Estimates from a network trained on simulations for known or invented materials.

According to ML-r2SCAN+rVV10, AlPH4Cl4 [Pnma] has a formation energy of -0.96 eV atom⁻¹.

According to ML-r2SCAN+rVV10 with HSE06 band edges, R-3m PtCoO2(0001) on I-42d CuInS2(101) (remark: this method failed a lab check) has an n-type barrier height of 0.38 eV.

At the ML-DFT (r2SCAN) level, MoIrFe [P-62m] shows a predicted Eg of 0.00 eV.

According to ML-DFT (r2SCAN), MgBe4Te4 [R3m] (temperature: 300) has an isotopically pure average lattice thermal conductivity at 300 K (r2SCAN, BTE) of 25.0 W m⁻¹ K⁻¹.